# Surrogate-model predictions (not calculations)

We ran ML-r2SCAN on the (001) surface of Nb5Rh in C2/m and found that its vacuum work function is 3.85 eV.